{"formula": "V6Mo5Si", "sg": "Immm", "xc": "ML-DFT-r2SCAN", "enthalpy of formation [eV/atom]": -0.22}